Properties predicted by machine learning for materials that may not exist (not simulated directly).

Calculations on a-Y₂O₃–SiO₂–Al₂O₃ (30.1 mol% Y₂O₃, 60.1 mol% SiO₂, 9.8 mol% Al₂O₃) with ML-r2SCAN (remark: a learned potential made the glass) yield a predicted bandgap energy with band tails included of 4.61 eV.
Calculations on bilayer MnBr2 with ML-r²SCAN+rVV10 (remark: this method failed a lab check) yield an interlayer separation energy of 0.195 J/m2.
With ML-r2SCAN, we obtain for Ti as a dilute alloying solute in Ru (ruthenium metal) (P6₃/mmc, hexagonal) a solution energy referenced to the solute's elemental chemical potential of -1.09 eV.
With ML-r²SCAN with HSE06 band edges, we obtain for a Br(O) center in Ca₃SnO (Pm3̄m, cubic) (in the growth limit that most favours this defect) (remark: further charges may be stable) a formation energy (E_F = E_g/2) of 1.82 eV.
With ML-r²SCAN+U+rVV10, we obtain for orthorhombic lanthanum vanadite an E_form of -3.31 eV/atom.
With ML-r2SCAN, we obtain for K12BiNb3O16 (R3m) a predicted VBM–CBM gap of 2.68 eV.
Calculations on a-GeO₂–Ta₂O₅–SnO₂–TiO₂ (36.3 mol% GeO₂, 17 mol% Ta₂O₅, 26.9 mol% SnO₂, 19.9 mol% TiO₂) with ML-r²SCAN+rVV10 (remark: a learned potential made the glass) yield an energy of formation of -2.38 eV/atom.
With ML-r2SCAN, we obtain for LaY₃Tl₄O₁₂ (P422, tetragonal) (remark: without LO-TO splitting) an ω_max(Γ) of 591 1/cm.
With ML-r²SCAN+rVV10, we obtain for MgSb₂Te₄ (C2/m, monoclinic) (remark: without LO-TO splitting) an ω_max(Γ) of 220 1/cm.
With ML-r²SCAN with HSE06 band edges, we obtain for a V(Ti) center in Ti₃N₄ (titanium(IV) nitride) (P31c, trigonal) (remark: further charges may be stable) an acceptor ionization energy (0/1-) of 0.76 eV.
Calculations on ordered IrTe₁.₅S₀.₅ (P6₃mc, hexagonal) with ML-r²SCAN+rVV10 yield a predicted VBM–CBM gap of 0.00 eV.
With ML-r2SCAN, we obtain for TlAsP₂Te₆ (C2/m, monoclinic) an incompressibility of 17.8 GPa.
Calculations on Sr₄LaZn₅ (P4/mmm, tetragonal) with ML-r²SCAN, quasi-harmonic to first order yield an α_V/3 at 300 K (r2SCAN) of 19.0 ppm/°C.
Calculations on ordered Zr₂PdAs₀.₅P₀.₅ (P6̄m2, hexagonal) with ML-r2SCAN yield a predicted VBM–CBM gap of 0.00 eV.
With ML-HSE06 with spin–orbit coupling, we obtain for the ZnCdTe (6.25% Zn)/HgMgTe (12.5% Hg) heterojunction, pseudomorphic on CdTe(001) (remark: this method failed a lab check) an E_v(Zn₀.₀₆₂₅Cd₀.₉₃₇₅Te) - E_v(Hg₀.₁₂₅Mg₀.₈₇₅Te) of 0.49 eV.
Calculations on the (112̄0) face of NiSiO₃ (nickel metasilicate) (R3̄, rhombohedral) (from the bulk band edges) with ML-r2SCAN yield an E_vac − E_VBM of 7.71 eV.
With ML-HSE06 with spin–orbit coupling, we obtain for the Hg₀.₁₈₇₅Zn₀.₈₁₂₅S₀.₂₅Se₀.₇₅/GaAsSb (31.25% Sb) heterojunction, pseudomorphic on InP(001) (remark: this method failed a lab check) an E_c(GaAs₀.₆₈₇₅Sb₀.₃₁₂₅) - E_c(Hg₀.₁₈₇₅Zn₀.₈₁₂₅S₀.₂₅Se₀.₇₅) of 0.07 eV.
Calculations on SiO₁.₄₅N₀.₃₆ in contact with 1L MoTe₂ with ML-r²SCAN with hybrid band edges (remark: a learned potential made the glass; this method failed a lab check) yield a conduction band discontinuity (Si₁O₁.₄₅N₀.₃₆ relative to MoTe₂) of 2.18 eV.
With ML-r2SCAN, we obtain for Y2Ni5Cu5 (Pmmm) a plasma frequency of 3.96 eV.
With ML-r²SCAN+rVV10, we obtain for the (001) surface of Ag3InTe4 (C2/m) a surface energy σ of 0.39 J/m2.
With ML-r²SCAN+U and HSE06, we obtain for Rb₂MnWF₉ (P2₁/m, monoclinic) a static ε_r of 7.6.
Calculations on the (10-12) surface of Zr2AlC (P63/mmc) with ML-r2SCAN yield a work function of 3.28 eV.
With an ML model of a learned potential, we obtain for a-SiO₂-Ta₂O₅-La₂O₃ (molar ratio 88.3:10.1:1.7) a mass density ρ_m of 3.18 g/cm^3.
Calculations on the (201) face of Zn₂AlSbSe₂ (C222, orthorhombic) with ML-r2SCAN yield an E_vac − E_VBM of 5.38 eV.